# ML estimates for possibly hypothetical materials (not first-principles results)

ML-r2SCAN + spin-orbit coupling run on CaGa2Te2Se2 in Cccm finished: conduction-band spin splitting = 0 meV
ML-r2SCAN + spin-orbit coupling run on K10Be4O9 in P-1, triclinic finished: conduction-band spin splitting = 0 meV
ML-r2SCAN + spin-orbit coupling run on NaBaTaSe4 in P21/m, monoclinic finished: conduction-band spin splitting = 0 meV
ML-r2SCAN + spin-orbit coupling run on Rb3Dy3Cr6Si2PbO29 in P21/m, monoclinic finished: conduction-band spin splitting = 0 meV
ML-r2SCAN + spin-orbit coupling run on Li3HS2 in R-3m, rhombohedral finished: conduction-band spin splitting = 0 meV
ML-r2SCAN + spin-orbit coupling run on Fr2NaLuBr6 in Fm-3m, cubic finished: conduction-band spin splitting = 0 meV
ML-r2SCAN + spin-orbit coupling run on CaSr2Te3 in P-3m1, trigonal finished: conduction-band spin splitting = 0 meV
ML-r2SCAN + spin-orbit coupling run on Bi2Re2S7(AcS3)2 in P1 finished: conduction-band spin splitting = 53 meV